A fitted model's guesses for known or invented materials:

crystal	symmetry	case	theory	remark	result
ZrTaSn	P4/nmm	(111) surface	ML-r2SCAN	-	vacuum work function 4.3 eV
Ag₅AlS₄	P4̄2₁m, #113	(101) slab, from the bulk band edges	ML-HSE06	-	E_vac − E_VBM 6.1 eV
LiCa₂In₁₂Co₇	Immm, #71	Co_Ca + Ca_Co antisite pair, charge: 0	ML-r2SCAN	-	antisite pair formation energy (nearby sites) 1.9 eV
K₂VCl₅	Fmm2, #42	-	ML-r2SCAN+U+rVV10	-	effective hole mass 10 m_0
KHgInAs₂	Pnma, #62	-	ML-HSE06+D3	-	estimated E_g 0.2 eV
TiNi₆Cr	Pm3̄, #200	-	ML-r2SCAN	-	incompressibility 200 GPa
AlAsP (P fraction 0.8125)/GaAs₀.₇₅P₀.₁₂₅Sb₀.₁₂₅ heterojunction, (001) orientation, at the in-plane lattice constant of GaAs	-	-	ML-HSE06 + SOC	this method failed a lab check	CBO (second layer − the first layer) 0.3 eV
MoSi2O7	I212121	-	ML-DD-RSH-CAM with spin-orbit coupling	-	estimated E_g 7.4 eV
BaBi₂(GeO₃)₄	P1̄, #2	-	ML-HSE06	-	electronic dielectric constant 3.5
Ba₂SnO₄	Cmce, #64	Sn_Ba + Ba_Sn antisite pair, charge: 0	ML-r2SCAN	-	antisite pair formation energy (nearby sites) 4.9 eV
amorphous Se₀.₃₉H₀.₃₉C₀.₂₂ (mass density 2.045 g cm⁻³)	-	-	ML-r2SCAN+rVV10	a learned potential made the glass	modulus of elasticity 38 GPa
amorphous Ti50Hf42Ni8 oxide	-	-	ML-r2SCAN+rVV10	a learned potential made the glass	modulus of elasticity 133 GPa
HfZrAl₄	R3m, #160	-	ML-r2SCAN	-	free-carrier plasma frequency 1.7 eV
GaAs0.6875Sb0.3125/Al0.375Ga0.625As on InP(110)	-	-	ML-HSE06 + SOC	this method failed a lab check	CBO (second layer − the first layer) 0.1 eV
Re(0001)/YAlO₃(001) interface	-	-	ML-r2SCAN+rVV10 with HSE06 band edges	-	barrier height Φ_Bn 3.3 eV
Mg₂SiSnHg₂Ge₂As₈	P4̄, #81	-	ML-r2SCAN+rVV10	-	shear modulus μ 29 GPa
CaRhGe	P6̄2m, #189	-	ML-r2SCAN	-	room-temperature resistivity 48 μΩ cm
Cu₄ZnIn	F4̄3m, #216	-	ML-r2SCAN, quasi-harmonic to first order	-	r²SCAN orientation-averaged coefficient of linear thermal expansion at 300 K 20 ppm/K
ZnCrCoSb3O8	F-43m	-	ML-r2SCAN+U	-	incompressibility 106 GPa
Mg₁₄SrZnO₁₆	R3, #146	-	ML-r2SCAN	-	electronic dielectric constant 3.2
RbNiVO4	R-3	-	ML-r2SCAN+U	-	enthalpy of formation -2.1 eV per atom
P61 In2Se3(10-10) on Pnma Ca2Si(100)	-	-	ML-r2SCAN+rVV10 with HSE06 band edges	-	VBO (film − the substrate) -1.5 eV
VN on CdS(0001)	-	-	ML-r2SCAN	-	energy per unit interface area 0.3 J/m²
Pt₂Bi₃Se	P3̄m1, #164	(0001) slab	ML-r2SCAN	-	energy of hydrogen adsorption with the regularized-restored SCAN (r²SCAN) functional 0.3 eV
Ti3Mn on amorphous ZrO2	-	-	ML-r2SCAN	a learned potential made the glass	unrelaxed work of separation 4.3 J/m²
Fm-3m CoSi2(110) on R-3c LaAlO3(0001)	-	-	ML-r2SCAN+rVV10 with HSE06 band edges	this method failed a lab check	barrier height Φ_Bn 1.1 eV
amorphous Sb₀.₄₈Si₀.₄₆Sn₀.₀₆	-	-	ML-r2SCAN with HSE06's shift	a learned potential made the glass; this method failed a lab check	estimated Tauc gap 0.4 eV
Rb₂TlMnCl₆	P1̄, #2	-	ML-HSE06	-	estimated E_g 0.9 eV
AgGa5Te8	P-42m	(111) surface	ML-r2SCAN	-	surface formation energy 0.4 J/m²
SrLiYBeSiC	Cmcm, #63	(001) slab	ML-RPBE	-	adsorption energy of atomic carbon at the GGA-RPBE level 2.6 eV
K0.5Na0.5NbO3/Sr0.5Pb0.5SnO3 on LaScO3(001)	-	-	an ML model of a dielectric-dependent hybrid + SOC	this method failed a lab check	CBO (second layer − the first layer) 0.7 eV
CuH₂₆C₁₅Se₁₅N₄O₄	P1̄, #2	-	ML-r2SCAN+rVV10	-	effective hole mass 7 m_0